compound, symmetry, method, mean electron effective mass [electron masses]
Rb2Mn2C12O12·2H2O, P21/c, ML-r2SCAN+rVV10, 11
Zn2TaN3, "Cmce, orthorhombic", ML-r2SCAN meta-GGA, 0.7